Machine-learning estimates, not calculations

Q: What does estimated hybrid DFT (HSE06) give for oxygen on the silicon site next to rhenium on the carbon site in 4H-SiC (remark: shallow levels aren't counted)?
A: The Ec − ε(3+/2+) is 2.39 eV.

Task: estimate the ML-predicted hybrid DFT (HSE06) result for aluminum on the silicon site next to cadmium on the zirconium site in ZrSiO4 (I41/amd) (remark: shallow levels aren't counted).
Answer: Ec − ε(-/2-) 5.1 eV

Q: What does estimated hybrid DFT (HSE06) give for arsenic on the oxygen site next to copper on the germanium site in argutite (GeO2) (remark: shallow levels aren't counted)?
A: The Ec − ε(0/2-) is 1.27 eV.

Task: estimate the estimated hybrid DFT (HSE06) result for sodium on the hafnium site next to an interstitial chromium atom in monoclinic HfO2 (remark: shallow levels aren't counted).
Answer: Ec − ε(0/-) 2.67 eV

Task: estimate the estimated hybrid DFT (HSE06) result for silver on the zirconium site next to an interstitial carbon atom in hafnium zirconium oxide (HfZrO4) (Pc) (ordered alloy phase) (remark: shallow levels aren't counted).
Answer: Ec − ε(2-/3-) 1.83 eV

Task: estimate the estimated hybrid DFT (HSE06) result for an interstitial fluorine atom next to an interstitial vanadium atom in alpha-quartz SiO2 (P3221) (remark: shallow levels aren't counted).
Answer: Ec − ε(+/0) 3.3 eV

Q: What does ML-predicted hybrid DFT (HSE06) give for arsenic on the oxygen site next to an interstitial chlorine atom in monoclinic Ga2O3 (remark: shallow levels aren't counted)?
A: The Ec − ε(6+/4+) is 3.47 eV.

Q: What does ML-predicted hybrid DFT (HSE06) give for iron on the aluminum site next to manganese on the aluminum site in wurtzite AlN (P63mc) (remark: shallow levels aren't counted)?
A: The Ec − ε(-/2-) is 1.54 eV.